Machine-learning estimates:

According to ML-r2SCAN+rVV10 with HSE06 band edges, MgGeN2(100) deposited on GaAs(111)B has a barrier height for holes going from MgGeN2 to GaAs of -1.54 eV.

According to ML-r2SCAN+rVV10 with HSE06 band edges, Pnma NdScO3(100) on R-3m Ca2AsI(10-14) (remark: 4f levels left out) has a barrier height for holes going from NdScO3 to Ca2AsI of -2.84 eV.

At the ML-r2SCAN+rVV10 with HSE06 band edges level, As2Te3(201) deposited on Ag2BaS2(10-11) shows a barrier height for holes going from As2Te3 to Ag2BaS2 of 0.04 eV.

According to ML-r2SCAN+rVV10 with HSE06 band edges, C2/c ZnSiO3(100) on Fm-3m BaSe(100) has a barrier height for holes going from ZnSiO3 to BaSe of -2.36 eV.

At the ML-r2SCAN+rVV10 with HSE06 band edges level, I41/amd ScVO4(100) on Fm-3m KCl(100) shows a barrier height for holes going from ScVO4 to KCl of -0.57 eV.

At the ML-r2SCAN+rVV10 with HSE06 band edges level, P63/mmc Zr2N2S(0001) on R-3m AgInO2(01-12) shows a barrier height for holes going from Zr2N2S to AgInO2 of 0.88 eV.

According to ML-r2SCAN+rVV10 with HSE06 band edges, AgYTe2(001) deposited on Ho2O3(100) (remark: 4f levels left out) has a barrier height for holes going from AgYTe2 to Ho2O3 of 3.32 eV.

According to ML-r2SCAN+rVV10 with HSE06 band edges, AlGa3N4(010) [wurtzite (11-20)] deposited on SrMoO4(001) has a barrier height for holes going from AlGa3N4 to SrMoO4 of 2.09 eV.

According to ML-r2SCAN+rVV10 with HSE06 band edges, Cu2ZnGeSe4(001) deposited on ZnPdF6(01-12) has a barrier height for holes going from Cu2ZnGeSe4 to ZnPdF6 of 2.95 eV.

At the ML-r2SCAN+rVV10 with HSE06 band edges level, tetragonal BaTiO3(100) deposited on RbAgO(110) shows a barrier height for holes going from BaTiO3 to RbAgO of 0.02 eV.

At the ML-r2SCAN+rVV10 with HSE06 band edges level, Zn2SiO4(11-20) deposited on Rb2TeCl6(100) shows a barrier height for holes going from Zn2SiO4 to Rb2TeCl6 of -1.28 eV.

According to ML-r2SCAN+rVV10 with HSE06 band edges, ZnGa2O4(111) deposited on GaAs(110) has a barrier height for holes going from ZnGa2O4 to GaAs of -2.71 eV.

According to ML-r2SCAN+rVV10 with HSE06 band edges, HfSiO4(101) deposited on SiB3(010) has a barrier height for holes going from HfSiO4 to SiB3 of -2.92 eV.

According to ML-r2SCAN+rVV10 with HSE06 band edges, BaHI(001) deposited on BaMgF4(010) has a barrier height for holes going from BaHI to BaMgF4 of 4.35 eV.

According to ML-r2SCAN+rVV10 with HSE06 band edges, Bi2MgO6(110) deposited on GdNbO4(110) (remark: 4f levels left out) has a barrier height for holes going from Bi2MgO6 to GdNbO4 of -0.63 eV.

At the ML-r2SCAN+rVV10 with HSE06 band edges level, hexagonal MoTe2(0001) deposited on cubic C(111) shows a barrier height for holes going from MoTe2 to C of 1.01 eV.